Estimates from a network trained on simulations for possibly hypothetical materials

At the ML-HSE06 + spin-orbit coupling level, the InP/Hg0.375Zn0.625Se heterojunction, strained to InP (001) (remark: this method failed a lab check) shows a valence-band edge of InP above that of Hg0.375Zn0.625Se of 0.1 eV.
At the ML-HSE06 level, Nd2S2Te (I4/mmm) shows an electronic dielectric constant of 7.4.
At the ML-r²SCAN level, Zr3Ta on top of amorphous SiO2 (remark: a learned potential made the glass) shows a work of separation with slabs frozen at the interface geometry of 3.2 J/m2.
According to ML-r2SCAN and r2SCAN+rVV10, K2AgP (Cmcm) has an εs of 10.
According to ML-r2SCAN+U, the (001) surface of SrMg2Si2O7 (C2/c) has a surface energy γ of 1.1 J/m2.
According to ML-r²SCAN, LaZnAsO (R-3m) has a valence-band hole effective mass of 0.5 mₑ.
According to ML-r2SCAN+rVV10, a-Ta0.42Hf0.34Si0.24Ox (remark: a learned potential made the glass) has a formation energy per atom (E_form) of -3.2 eV/atom.
At the ML-r²SCAN level, the Rh(Zr) alloy at 500 K shows a free energy of grain boundary segregation of -0.6 eV.
At the ML-r2SCAN on a learned potential's paths level, Mn migration by the vacancy mechanism in Mn3FeN (Pm-3m) (path: the easiest) shows an Em of 1.0 eV.
According to ML-PBEsol+U, CaCu2O3 (Cmmm) has an εs of 15.
At the ML-r2SCAN+rVV10 level, monolayer BiOI on Zr(0001) shows an unrelaxed interfacial cleavage energy of 1.2 J/m2.
According to ML-r²SCAN, Cu0.47Hf0.3Si0.15B0.08 amorphous alloy (remark: a learned potential made the glass; the modulus is about 15% above a fully relaxed glass's) has a modulus of elasticity of 122 GPa.
According to an ML model of the study of adsorption in HSE06+D4 (starting from r2SCAN's structures), a LaNi2Al5(1 0 0) slab (Immm) has a HSE06+D4 adsorption energy of nitrogen of -1.6 eV.
At the ML-r2SCAN+U level, TeSeO4 (Ima2) (at 300 K) shows a κL (isotopically pure) of 2.0 W/(m·K).
At the ML-r²SCAN level, Ca4CoHf5Sn5UO28 (P1) shows an ion-clamped dielectric constant (r²SCAN) of 4.3.
At the ML-r2SCAN with HSE06's shift level, a-SiTiOx (Si:Ti = 70:30) (remark: a learned potential made the glass; this method failed a lab check) shows an estimated optical band gap Eg from the Tauc plot of 4.8 eV.
According to ML-r2SCAN with HSE06 band edges, the Sc5Si3/Si(110) interface, with Zn segregated at the interface (remark: this method failed a lab check) has a ΦBn of 0.3 eV.
According to ML-r2SCAN with HSE06 band edges, the ScZn/Si(111) interface, with W segregated at the interface (remark: this method failed a lab check) has a ΦBn of 0.2 eV.
At the ML-r²SCAN level, the (112) surface of Mg5FeRh6 (P4/mmm) shows a H2O adsorption energy (r2SCAN) of -0.7 eV.
According to ML-r²SCAN, the a-SiO2/a-HfO2 interface with Tb–W oxide interlayer (cation ratio 75:25) (remark: a learned potential made the glass; this method failed a lab check; the HfO2 is largely crystalline) has a threshold voltage shift ΔVth of -0.29 V.
According to ML-HSE06, SrWO4 (Ima2) has an estimated electronic band gap of 4.9 eV.
At the ML-r2SCAN+rVV10 with HSE06 band edges level, the tetragonal Ba3TiS5(001)/hexagonal WS2(0001) interface shows a valence-band edge of Ba3TiS5 above that of WS2 of 0.7 eV.
At the ML-HSE06 level, Y6V11O24 (P-1) shows an estimated electronic band gap of 1.4 eV.
At the ML-r²SCAN level, an AgZnGaSe3(0 1 0) slab (Cm) shows a valence band maximum below the vacuum level of 5.8 eV.
At the ML-r²SCAN level, Sc10Si3Bi3 (P-62m) shows a ΔEf of -0.7 eV/atom.
According to ML-r2SCAN+rVV10, BaZn2F6 (C2/m) has an εs of 8.
According to ML-r²SCAN, one magnesium and one platinum atom with their lattice sites swapped in Mg2Pt6B (Fm-3m) (charge: 0) has a formation energy of a pair of neighbouring anti-site defects of 2.2 eV.
At the ML-r²SCAN level, Ca3In5Ag4Ge5 (Cmmm) shows an estimated electronic band gap of 0.0 eV.
At the ML-r2SCAN+rVV10 with HSE06 band edges level, a body-centered tetragonal In(101)/cubic KZnF3(100) Schottky contact (remark: this method failed a lab check) shows a ΦBn of 2.2 eV.
At the ML-HSE06 level, Ca(IO3)2 (P21) shows an electronic dielectric constant of 3.2.
At the ML-r²SCAN level, Zr2Ag on AlP(001) shows an interfacial energy of -0.4 J/m2.
At the ML-r2SCAN+U+rVV10 level, CuVF7 (I-4) shows a ΔEf of -2.4 eV/atom.